Machine-learning estimates, not calculations

Within estimated r2SCAN+rVV10, cubic YB₁₂(110) deposited on tetragonal Ba₃SiO₅(112) (remark: this method failed a lab check: work of separation) is found to have a W_sep of 1.33 J m⁻².
Within estimated r2SCAN+rVV10, δ-Ni₂Si(001) deposited on cubic Cu₃Au(100) is found to have a W_sep of 3.43 J m⁻².
Within estimated r2SCAN+rVV10, tetragonal V₈N(110) deposited on cubic LaP(100) (remark: this method failed a lab check: work of separation) is found to have a W_sep of 2.8 J m⁻².
orthorhombic Cu₃Ge(100) deposited on tetragonal NbPd₃(101) was studied in estimated r2SCAN+rVV10, where its W_sep equals 3.42 J m⁻².
Pm-3m PdCu3(110) on I41/amd MoB(001) was studied in estimated r2SCAN+rVV10, where its W_sep equals 3.4 J m⁻².
hexagonal TlInS₂(0001) deposited on hexagonal MoSe₂(0001) was studied in estimated r2SCAN+rVV10, where its W_sep equals 0.23 J m⁻².
bcc Na(110) deposited on tetragonal Hf₂Si(211) was studied in estimated r2SCAN+rVV10, where its W_sep equals 1.17 J m⁻².
Within estimated r2SCAN+rVV10, tetragonal CoPt(001) deposited on cubic ScSb(100) is found to have a W_sep of 2.82 J m⁻².
Within estimated r2SCAN+rVV10, tetragonal WSi₂(001) deposited on tetragonal Ca₄As₂O(001) (remark: this method failed a lab check: work of separation) is found to have a W_sep of 1.22 J m⁻².
Within estimated r2SCAN+rVV10, B2 PrMg(100) deposited on D022 NbGa₃(101) is found to have a W_sep of 2.87 J m⁻².
Pbam Ti9Se2(010) on Pm-3n V3Ge(100) was studied in estimated r2SCAN+rVV10, where its W_sep equals 3.04 J m⁻².
tetragonal Nb₄O₅(100) deposited on cubic Co₂MnSi(110) was studied in estimated r2SCAN+rVV10, where its W_sep equals 3.21 J m⁻².